# Output of a DFT surrogate for possibly hypothetical materials (not calculations)

Task: estimate the ML-DFT-r2SCAN result for GaLaN<sub>2</sub> [Pna2<sub>1</sub>].
Answer: static dielectric constant 20.2

Task: estimate the ML-DFT-r2SCAN result for Ga<sub>2</sub>O<sub>5</sub>Ti [Cmcm].
Answer: static dielectric constant 24.7

Task: estimate the ML-r2SCANh result for RbHI2 [Pnnm].
Answer: static dielectric constant 7.1

Q: What does ML-r2SCAN and r2SCAN+rVV10 give for Ag<sub>2</sub>CaS<sub>2</sub>Se<sub>2</sub>Zr [C2]?
A: The static dielectric constant is 15.7.

Q: What does ML-r2SCAN0 give for HfO<sub>4</sub>Sr<sub>2</sub> [P4<sub>1</sub>22]?
A: The static dielectric constant is 11.9.

Q: What does ML-r2SCAN and r2SCAN+rVV10 give for H<sub>12</sub>O<sub>12</sub>P<sub>6</sub>SnSr [R-3]?
A: The static dielectric constant is 4.96.

Task: estimate the ML-DFT-r2SCAN result for Al<sub>4</sub>C<sub>4</sub>Sn [P6<sub>3</sub>mc].
Answer: static dielectric constant 16.4

Q: What does ML-r2SCAN and r2SCAN+rVV10 give for Br<sub>2</sub>Mg<sub>3</sub>Te<sub>2</sub> [I2<sub>1</sub>3]?
A: The static dielectric constant is 9.1.

Task: estimate the ML-r2SCAN and HSE06 result for CuO<sub>14</sub>Pu<sub>2</sub>S<sub>2</sub>Tm<sub>2</sub> [P-1].
Answer: static dielectric constant 10.7

Task: estimate the ML-DFT-r2SCAN result for barium monofluorophosphate [P2<sub>1</sub>/c].
Answer: static dielectric constant 8.0

Q: What does ML-DFT-r2SCAN give for BaCaFO<sub>4</sub>P [Cc]?
A: The static dielectric constant is 10.4.

Q: What does ML-DFT-r2SCAN give for ordered Sc<sub>0.25</sub>Al<sub>0.75</sub>N [Pmn2<sub>1</sub>]?
A: The static dielectric constant is 10.2.

Task: estimate the ML-DFT-r2SCAN result for BaRa2MgSi2O8 [P-3m1].
Answer: static dielectric constant 15.7

Q: What does ML-DFT-r2SCAN give for CsClF4 [I4/mcm]?
A: The static dielectric constant is 5.79.

Task: estimate the ML-r2SCAN+rVV10 result for Ag2CdBr4 [Cmmm].
Answer: static dielectric constant 8.8

Task: estimate the ML-DFT-r2SCAN result for MoTeO6 [R-3].
Answer: static dielectric constant 62.4